CoRh2Sr3 in P4/mmm, #123
functional: ML-r2SCAN meta-GGA
ε2^inter(1.5 eV): 17.9

PdGa2Al5MnU6 in I4/mcm, #140
functional: ML-r2SCAN meta-GGA
ε2^inter(1.5 eV): 34.4

IrRu2 in P63/mmc, #194
functional: ML-r2SCAN meta-GGA
ε2^inter(1.5 eV): 42.9

BaIrNiGa2 in P4/mmm
functional: ML-r2SCAN meta-GGA
ε2^inter(1.5 eV): 16.2

AlCuY in I4mm, #107
functional: ML-r2SCAN meta-GGA
ε2^inter(1.5 eV): 23.4

Nb14MoGa in P4/mmm
functional: ML-r2SCAN meta-GGA
ε2^inter(1.5 eV): 33.3

Gd2Si2Sn in C2/c, #15
functional: ML-r2SCAN meta-GGA
ε2^inter(1.5 eV): 24.8

Ni3ScSn4 in Pmmm
functional: ML-r2SCAN meta-GGA
ε2^inter(1.5 eV): 25.0

Mg3TaTi6Mn2 in P63/mmc
functional: ML-r2SCAN meta-GGA
ε2^inter(1.5 eV): 29.9

ZnPtV in P4/nmm, #129
functional: ML-r2SCAN meta-GGA
ε2^inter(1.5 eV): 35.6

Ir2NiAu in P4/mmm, #123
functional: ML-r2SCAN meta-GGA
ε2^inter(1.5 eV): 42.8

PdYSi3 in P2/m, #10
functional: ML-r2SCAN meta-GGA
ε2^inter(1.5 eV): 18.5

Rh6SnInZr4 in Cm, #8
functional: ML-r2SCAN meta-GGA
ε2^inter(1.5 eV): 22.9

Ca3Sb3NbN8 in R-3m, #166
functional: ML-r2SCAN meta-GGA
ε2^inter(1.5 eV): 1.01

ZnLaSiSb in Pmmn, #59
functional: ML-r2SCAN+rVV10
ε2^inter(1.5 eV): 19.0

W4Ta5Dy in P4/mmm, #123
functional: ML-r2SCAN meta-GGA
ε2^inter(1.5 eV): 24.5

Al3MnNi4 in I4/m, #87
functional: ML-r2SCAN meta-GGA
ε2^inter(1.5 eV): 13.7

Pd2RhMn in P4mm, #99
functional: ML-r2SCAN meta-GGA
ε2^inter(1.5 eV): 32.0

Ir5Sn6Ca6 in Pnnm, #58
functional: ML-r2SCAN meta-GGA
ε2^inter(1.5 eV): 17.3

NpZr2Ca3Ge4B2 in P-42m, #111
functional: ML-r2SCAN meta-GGA
ε2^inter(1.5 eV): 16.2

AuNiLa3Ca3Ba6 in P3m1, #156
functional: ML-r2SCAN meta-GGA
ε2^inter(1.5 eV): 16.9

V2Lu4Ge6TeO5 in Pm, #6
functional: ML-r2SCAN meta-GGA
ε2^inter(1.5 eV): 9.2

Au6RhZn2Mg in P42/nmc, #137
functional: ML-r2SCAN meta-GGA
ε2^inter(1.5 eV): 20.8

Be4Zr3 in I4/mmm, #139
functional: ML-r2SCAN meta-GGA
ε2^inter(1.5 eV): 23.7

BaHgPtZn2 in Imm2
functional: ML-r2SCAN meta-GGA
ε2^inter(1.5 eV): 23.1

Sr3Ti5Re2MoIr4 in Fmm2
functional: ML-r2SCAN meta-GGA
ε2^inter(1.5 eV): 23.0

ZnCu2S3 in Cc, #9
functional: ML-r2SCAN+rVV10
ε2^inter(1.5 eV): 1.60

BeV3Co7P3Rh2 in Fm-3m
functional: ML-r2SCAN meta-GGA
ε2^inter(1.5 eV): 36.7

Pt5Au5Sr2 in Pmmm, #47
functional: ML-r2SCAN meta-GGA
ε2^inter(1.5 eV): 28.4

Ga5Ir3Sc2 in Cmc21, #36
functional: ML-r2SCAN meta-GGA
ε2^inter(1.5 eV): 23.7

Zr2Ir4Ga3 in C2/m
functional: ML-r2SCAN meta-GGA
ε2^inter(1.5 eV): 22.2

ScZn2O3 in Immm, #71
functional: ML-r2SCAN meta-GGA
ε2^inter(1.5 eV): 0.75